Machine-learning estimates, not calculations

With ML-estimated r2SCAN, we obtain for interstitial As diffusion in SiC [P63mc] (4H, charge -1) a migration barrier of 1.69 eV.

Calculations on B on the Hf site next to a Hf vacancy in HfO2 [Pca21] with ML-estimated HSE06 yield a binding energy (positive if they attract) (Fermi level at the conduction band's bottom) of -0.96 eV.